Neural-network predictions for real and hypothetical materials:

At the ML-HSE06 on a learned potential's paths level, Se hopping between interstitial positions in Bi₂S₃Sc₆Se₉ [P6₁] (path: the easiest) shows a migration energy of 0.60 eV.
At the ML-r2SCAN+rVV10 level, MnSe₃Zr [P4/nmm] shows an incompressibility of 53 GPa.
According to ML-r2SCAN+rVV10, ordered ZnSe₀.₅S₀.₅ [I-42d] has an incompressibility of 74 GPa.
According to ML-DFT (r2SCAN), Be6Zn11Cd3Se16S4 [P-1] has an incompressibility of 67 GPa.
According to ML-r2SCAN with hybrid band edges, the interface between a-Al₀.₅Si₀.₅O₀.₇N₀.₇ and Si (remark: a learned potential made the glass; this method failed a lab check) has an electron barrier height of 1.61 eV.
According to ML-r2SCAN+rVV10, V(110) on NaTaO3(010) (orthorhombic perovskite structure) (remark: this method failed a lab check) has an interfacial cleavage energy of 1.23 J/m^2.
According to ML-r2SCAN with HSE06 band edges, Y incorporated on the Hf sublattice in ordered Hf₀.₂₅Zr₀.₇₅O₂ [I-42m] (at the allowed chemical potentials that minimize its formation energy) (remark: further charges may be stable) has a defect formation energy at mid-gap of -0.10 eV.
According to ML-DFT (r2SCAN), Y2Nb2NiGe16 [Pm] has an estimated E_g of 0.00 eV.
According to ML-DFT-PBEsol, gallium niobate [I4₁/a] has an incompressibility of 218 GPa.
According to ML-DFT (r2SCAN), BeCuGaSe₃ [Cm] (300 K) has a lattice thermal conductivity κ_pure of isotopically pure material of 11.2 W/m-K.
At the ML-r2SCAN+rVV10 level, the (001) surface of AlBiTe11Ru6 [Ccce] shows a WF of 4.56 eV.
At the ML-r2SCAN with HSE06 band edges level, the interface between Os and 6H-SiC(000-1) (remark: this method failed a lab check) shows a φ_Bn of 0.93 eV.
At the ML-DD-r2SCANH with spin-orbit coupling level, NaZnInS3 [R3m] shows an estimated E_g of 3.09 eV.
At the ML-r2SCAN+rVV10 level, a-Te-Ge-P (11 at.% Ge and 4 at.% P, balance Te) (remark: a learned potential made the glass) shows a mass density (ρ) of 5.49 g/cm³.
According to ML-r2SCAN with HSE06 band edges, interstitial O in BeO₄RbSb [Pna2₁] (remark: further charges may be stable) has a (0/-1) defect level above the top of the valence band of 2.86 eV.
At the ML model of the study of adsorption in HSE06 (starting from r2SCAN+rVV10's structures) level, a (100) slab of AgGeSbSe₃ [Cc] shows an E_ad of S using HSE06 of 0.59 eV.
According to ML-DFT (r2SCAN), Mg2GaTaN4 [Pmn21] (remark: without LO-TO splitting) has a highest Γ-point phonon frequency of 827 cm-1.
At the ML-r2SCAN+U level, Fe₅O₉Sr [P2₁/c] shows a heat of formation of -1.86 eV/atom.
According to ML-DFT (r2SCAN), a (221) slab of Au₂Cu₄Ga [Cmmm] has a surface formation energy of 1.12 J/m^2.
At the ML-DFT (r2SCAN) level, B₃Er₂Ni₉Y₄ [I-4m2] (remark: 4f levels left out) shows an estimated E_g of 0.00 eV.
At the ML-DFT (r2SCAN) level, largely disordered MoTl on top of a-HfSiO₄ (remark: a learned potential made the glass; this method failed a lab check) shows an effective work function of the metal on the dielectric of 4.14 eV.
According to ML-r2SCAN+rVV10, F₆GaP [Pm] has an average electron effective mass of 1.18 m_e.
At the ML-DFT (r2SCAN) level, paired S-on-Ba and Ba-on-S antisites in B₃BaLiS₆ [R-3m] (charge: 0) shows a formation energy of a close antisite pair of 3.90 eV.
At the ML-DFT (r2SCAN) level, a-Si₃₈.₈Al₂.₅O₁₃.₅N₄₅.₂ (remark: a learned potential made the glass) shows a total dielectric constant (electronic + ionic) of 7.8.